# ML estimates for materials that may not exist

| Compound | Symmetry | Method | ρ(300 K) [μΩ cm] |
|---|---|---|---|
| Sc2In3 | Immm | ML-DFT (r2SCAN) | 32.0 |